Approximate values from a learned model for possibly hypothetical materials:

- tetragonal Ca4Sn3S10 (I4/mmm), (100) face, from the bulk band edges: ML-r2SCAN+rVV10 VBM depth below vacuum 5.5 eV
- tetragonal Hg2MgZnS4 (I-42m), (102) face, from the bulk band edges: ML-DFT-HSE06 VBM depth below vacuum 6.6 eV
- ErZn3P3 (P63/mmc), (10-10) surface, from the bulk band edges: ML-DFT-HSE06 (remark: 4f levels left out) VBM depth below vacuum 4.6 eV
- orthorhombic Ba2Ga2O5 (Pbam), (100) face, from the bulk band edges: ML-DFT-HSE06 VBM depth below vacuum 5.5 eV
- BaRa2Sr4Cu2O12 (P-1), (102) surface, from the bulk band edges: ML-DFT-HSE06 VBM depth below vacuum 4.7 eV
- cubic LiCoMn3O8 (P213), (210) face, from the bulk band edges: ML-DFT-r2SCAN VBM depth below vacuum 6.9 eV
- triclinic Rb2NaVF6 (P1), (001) face, from the bulk band edges: ML-DFT-HSE06 VBM depth below vacuum 4.6 eV
- K4ThMo4O16 (I41/a), (001) surface, from the bulk band edges: ML-DFT-HSE06 VBM depth below vacuum 8.3 eV
- triclinic C2H6N8O4 (P-1), (10-1) face, from the bulk band edges: ML-DFT-HSE06 VBM depth below vacuum 7.4 eV
- monoclinic Y2Pb2O7 (C2/m), (311) face, from the bulk band edges: ML-DFT-r2SCAN VBM depth below vacuum 6.7 eV
- monoclinic KNpTiO5 (C2/c), (010) face, from the bulk band edges: ML-DFT-r2SCAN VBM depth below vacuum 4.6 eV
- monoclinic Li3Mg2TaO6 (C2/m), (10-1) face, from the bulk band edges: ML-DFT-r2SCAN VBM depth below vacuum 6.1 eV